Estimated by a model fitted to DFT

1. alpha-quartz GeO2 in P3121, Ta_Ge substitution beside a S atom occupying an O site: ML-HSE06 neutral binding energy 0.23 eV
2. tungstenite (WS2) in P63/mmc, nearest-neighbour configuration of one Ti atom in place of a host W atom and a vacant W site: estimated HSE06 binding energy (Fermi level at the valence band's top) 0.81 eV
3. 2H-MoS2, complex of hafnium replacing a molybdenum atom and lithium on the molybdenum site: ML-HSE06 equilibrium binding energy at the conduction band's bottom -1.22 eV
4. zinc-blende GaAs in F-43m, substitutional Al on the Ga site immediately neighbouring As substituting for Ga: surrogate HSE06 energy gain upon Al_Ga(0) + As_Ga(0) → Al_Ga–As_Ga(0) 0.08 eV
5. c-BAs, complex of N substituting for As and a B vacancy: ML-predicted HSE06 binding energy (positive if they attract) (N_As(0) + v_B(-1) → N_As–v_B(-1)) 1.11 eV
6. 3C-SiC in F-43m, Al-on-C substitution as a nearest neighbour of an interstitial Co atom: ML-estimated HSE06 (remark: shallow levels aren't counted) ε(+2/+1) − E_V 0.58 eV
7. α-Al2O3, Sn on Al's site next to interstitial Ni: ML-estimated HSE06 Fermi-level-dependent binding energy at mid-gap 0.21 eV
8. monoclinic HfO2, 1NN complex of the K interstitial with Se substituting for O: ML-predicted HSE06 binding energy for Se_O(0) + K_i(-1) → Se_O–K_i(-1) 0.54 eV